# Estimates from a network trained on simulations for possibly hypothetical materials (not simulated directly)

## CrTlInF6 [C2, No. 5], at a temperature of 300 K
ML-r²SCAN+U results
κL (isotopically pure): 0.70 W/mK